Machine-learning estimates, not calculations

estimated r2SCAN+rVV10 run on Fm-3m Li2O(111) on P63mc ZnS(10-10) [4H polytype] finished: ideal work of separation (W_sep) = 0.51 J/m2
estimated r2SCAN+rVV10 run on Pm-3m MgAg(100) on Fd-3m Ca2Ta2O7(100) (remark: this method failed a lab check: work of separation) finished: ideal work of separation (W_sep) = 0.85 J/m2
estimated r2SCAN+rVV10 run on C15 HfMo2 (100) on an orthorhombic InPO4 (011) substrate (remark: this method failed a lab check: work of separation) finished: ideal work of separation (W_sep) = 3.12 J/m2
estimated r2SCAN+rVV10 run on tetragonal SnF4 (001) on a cubic NaBr (100) substrate finished: ideal work of separation (W_sep) = 0.26 J/m2
estimated r2SCAN+rVV10 run on tetragonal CdGeAs2 (101) on a zinc-blende ZnTe (110) substrate finished: ideal work of separation (W_sep) = 0.49 J/m2
estimated r2SCAN+rVV10 run on F-43m AlP(100) on Fm-3m Xe(100) finished: ideal work of separation (W_sep) = 0.18 J/m2
estimated r2SCAN+rVV10 run on Cu (001)/Al-terminated Nb2AlC (0001) stack (remark: this method has passed no lab check, and failed one on pairs that react) finished: separation work = 3.66 J/m2
estimated r2SCAN+rVV10 run on bcc Nb (110) on a delafossite PtCoO2 (0001) substrate finished: ideal work of separation (W_sep) = 6.83 J/m2
estimated r2SCAN+rVV10 run on cubic Ba3SnO (110) on an antifluorite Rh2P (110) substrate finished: ideal work of separation (W_sep) = 1.57 J/m2
estimated r2SCAN+rVV10 run on hexagonal Ta5N6 (0001) on a fcc Ag (111) substrate finished: ideal work of separation (W_sep) = 2.37 J/m2
estimated r2SCAN+rVV10 run on cubic MgPd (100) on an orthorhombic Nb2B3 (111) substrate finished: ideal work of separation (W_sep) = 3.28 J/m2
estimated r2SCAN+rVV10 run on I-42d ZnSiAs2(100) on P63/mmc CuAlO2(10-10) finished: ideal work of separation (W_sep) = 0.77 J/m2